| Compound | Symmetry | Theory | Abbe number |
|---|---|---|---|
| C16H18FY | P21 | ML-r2SCAN+rVV10 shifted to the HSE06 gap | 21.4 |
| C16H15NO3Se2 | P-1 | ML-r2SCAN+rVV10 shifted to the HSE06 gap | 12.6 |